Properties predicted by machine learning for materials that may not exist.

At the ML-r2SCAN+rVV10 level, the TiTe2–1L BiOCl interface shows a rigid work of separation of 0.22 J/m2.